Rough figures, taken from calculations and perturbed at random

approximate DFT-r2SCAN gives diffusion of Ti-site Ga via Ti vacancies in rock-salt titanium carbide (Fm-3m) (remark: The search reached its limit of time before it had tried every likely hop, so a lower path is likelier than usual; In r2SCAN the search met a form with two or more host atoms on other elements' sites, 3.9 eV under the path's top; The C atoms round a vacancy of Ti can bond to each other in many ways, of which a search meets only some) a barrier to long-range migration in three dimensions of 6.95 eV.